ML-r2SCAN+rVV10 predicts that Al$_{13}$N$_9$O$_7$Ti(10-11) (P3m1) has an ionisation energy of 3.87 eV. ML-r2SCAN+rVV10 gives Au₃KRb₂As₂(110) (C2/c) an ionisation energy of 2.77 eV. ML-r2SCAN+U predicts that Al$_3$MoO$_6$(120) (Pna2$_1$) has an ionisation energy of 5.23 eV. ML-r²SCAN predicts that the (10-14) surface of Ba3LaRuO6 (R-3c) has an ionisation energy of 1.92 eV. ML-r2SCAN+rVV10 predicts that the (110) surface of Ba3ZnSe4 (I-42m) has an ionisation energy of 4.38 eV. ML-r2SCAN+rVV10 gives AgScTe$_2$(110) (P-4m2) an ionisation energy of 5.72 eV. ML-r2SCAN+rVV10 gives Fr$_2$S$_2$Se$_5$SnZn$_4$(111) (Pbcm) an ionisation energy of 4.79 eV. ML-r²SCAN gives ordered Cs$_{0.5}$Rb$_{0.5}$InS$_2$(103) (Pmmm) an ionisation energy of 4.92 eV. ML-r²SCAN gives the (0001) surface of AgAlO2 (R-3m) an ionisation energy of 3.96 eV. ML-r²SCAN predicts that Cs$_2$O$_9$PbSb$_2$U(10-1) (P2$_1$) has an ionisation energy of 4.75 eV. ML-r²SCAN predicts that GeK$_6$OPt$_{10}$S$_{12}$(100) (P2$_1$3) has an ionisation energy of 3.90 eV. ML-r2SCAN+rVV10 gives AsFO$_2$(10-1) (P2/c) an ionisation energy of 9.53 eV. ML-r²SCAN gives GeN$_5$ScZn$_4$(010) (P-1) an ionisation energy of 4.71 eV. ML-r²SCAN predicts that Ca$_3$Ge$_2$Li$_4$N$_6$(010) (C2/m) has an ionisation energy of 3.47 eV. ML-r²SCAN predicts that the (01-2) surface of Na4WO2N2 (P-1) has an ionisation energy of 3.50 eV. ML-r²SCAN predicts that the (131) surface of Tl2B2S5 (Cmcm) has an ionisation energy of 5.67 eV. ML-r2SCAN+rVV10 gives La$_2$MnSe$_4$(0001) (R-3m) an ionisation energy of 6.11 eV. ML-r²SCAN gives BaFe$_2$Ni$_3$O$_{24}$Se$_6$(10-14) (R-3) an ionisation energy of 6.87 eV. ML-r²SCAN gives Cl$_6$Cu$_2$Ga$_2$Mg$_3$S$_2$(10-1) (P-1) an ionisation energy of 4.95 eV. ML-r2SCAN+rVV10 gives InLiO$_4$Sn(001) (Imma) an ionisation energy of 6.43 eV. ML-r2SCAN+D4 gives silicon monosulfide(021) (Cmc2$_1$) an ionisation energy of 5.31 eV. ML-r²SCAN predicts that AsCeO$_5$Tl(110) (P4$_1$) has an ionisation energy of 6.27 eV. ML-r²SCAN predicts that the (101) surface of Rb5Ti3ON5 (Ima2) has an ionisation energy of 2.00 eV. ML-r2SCAN+rVV10 gives AsReS(010) (P2$_1$/c) an ionisation energy of 5.12 eV. ML-r²SCAN predicts that CeHo$_2$O$_6$Sr(001) (C2/m) (remark: 4f levels left out) has an ionisation energy of 4.00 eV. ML-r²SCAN predicts that the (110) surface of SbO(AsO4) (P41212) has an ionisation energy of 8.60 eV. ML-r²SCAN predicts that Ba$_7$O$_{88}$Ta$_{32}$Zn(0001) (P312) has an ionisation energy of 5.99 eV. ML-r²SCAN predicts that the (0001) surface of BaSbO3 (R-3) has an ionisation energy of 3.64 eV. ML-r2SCAN+rVV10 gives Ba$_{12}$Mo$_2$O$_{36}$Zr$_9$(10-13) (P-3m1) an ionisation energy of 4.70 eV. ML-r²SCAN gives HgGeAs₂O₈(20-1) (Cc) an ionisation energy of 8.07 eV. ML-r²SCAN predicts that chromium niobate(001) (Pbcn) has an ionisation energy of 6.30 eV. ML-r²SCAN gives LiMgO$_6$ScTe(01-1) (P1) an ionisation energy of 6.42 eV.